Neural-network predictions for known or invented materials (not first-principles results)

## AuPb3/InAlAs2 (001)
ML-r²SCAN with HSE06 band edges results
remark: this method failed a lab check
Schottky barrier to the conduction band: 0.76 eV

## Pd2Ga/InGaAs2 (001)
ML-r²SCAN with HSE06 band edges results
remark: this method failed a lab check
Schottky barrier to the conduction band: 0.06 eV

## Nb2Se3 on α-Ga2O3(0001)
ML-r²SCAN with HSE06 band edges results
remark: this method failed a lab check
Schottky barrier to the conduction band: 1.33 eV

## YCu2 on Si(110), with segregated Be
ML-r²SCAN with HSE06 band edges results
remark: this method failed a lab check
Schottky barrier to the conduction band: 0.44 eV

## YIn on diamond(001)
ML-r²SCAN with HSE06 band edges results
remark: this method failed a lab check
Schottky barrier to the conduction band: 4.45 eV

## CaAl2/InGaAs2 (001)
ML-r²SCAN with HSE06 band edges results
remark: this method failed a lab check
Schottky barrier to the conduction band: -0.40 eV

## TiCu/4H-SiC (0001)
ML-r²SCAN with HSE06 band edges results
remark: this method failed a lab check
Schottky barrier to the conduction band: 1.22 eV

## YPt3/ZnO (000-1)
ML-r²SCAN with HSE06 band edges results
remark: this method failed a lab check
Schottky barrier to the conduction band: 0.05 eV

## Ti2Cu3 on GaN(0001)
ML-r²SCAN with HSE06 band edges results
remark: this method failed a lab check
Schottky barrier to the conduction band: 0.61 eV

## RhPb2/ZnO (000-1)
ML-r²SCAN with HSE06 band edges results
remark: this method failed a lab check
Schottky barrier to the conduction band: 0.80 eV

## Sn4As3/4H-SiC (0001)
ML-r²SCAN with HSE06 band edges results
remark: this method failed a lab check
Schottky barrier to the conduction band: 1.14 eV

## ZrCr2/AlGaAs2 (110)
ML-r²SCAN with HSE06 band edges results
remark: this method failed a lab check
Schottky barrier to the conduction band: 0.68 eV

## WNi4/GaAs (110)
ML-r²SCAN with HSE06 band edges results
remark: this method failed a lab check
Schottky barrier to the conduction band: 0.61 eV

## ErH2/Si (001)
ML-r²SCAN with HSE06 band edges results
remark: this method failed a lab check; 4f levels left out
Schottky barrier to the conduction band: 0.07 eV

## LaZn5/AlGaSb2 (110)
ML-r²SCAN with HSE06 band edges results
remark: this method failed a lab check
Schottky barrier to the conduction band: 0.36 eV

## TaGe2/CdSe (0001)
ML-r²SCAN with HSE06 band edges results
remark: this method failed a lab check
Schottky barrier to the conduction band: -0.26 eV

## TiSi2/H-terminated diamond (110)
ML-r²SCAN with HSE06 band edges results
remark: this method failed a lab check
Schottky barrier to the conduction band: 4.91 eV

## FeNi3/Ge (111)
ML-r²SCAN with HSE06 band edges results
remark: this method failed a lab check
Schottky barrier to the conduction band: 0.63 eV

## YNi3/ZnO (000-1)
ML-r²SCAN with HSE06 band edges results
remark: this method failed a lab check
Schottky barrier to the conduction band: -0.11 eV

## TaCr2/c-BN (001)
ML-r²SCAN with HSE06 band edges results
remark: this method failed a lab check
Schottky barrier to the conduction band: 3.19 eV

## Nb6C5/Si (001)
ML-r²SCAN with HSE06 band edges results
remark: this method failed a lab check
Schottky barrier to the conduction band: 0.33 eV

## BeAu on diamond(110)
ML-r²SCAN with HSE06 band edges results
remark: this method failed a lab check
Schottky barrier to the conduction band: 4.38 eV

## Ni3Sb on AlN(000-1)
ML-r²SCAN with HSE06 band edges results
remark: this method failed a lab check
Schottky barrier to the conduction band: 3.32 eV

## YGa/diamond (111)
ML-r²SCAN with HSE06 band edges results
remark: this method failed a lab check
Schottky barrier to the conduction band: 3.99 eV